Within ML-r2SCAN+rVV10 shifted to the HSE06 gap, monoclinic SnIn2Li2Se6 (space group Cc, monoclinic) is found to have a 589 nm absorption coefficient due to k-conserving transitions of 0.2 per μm.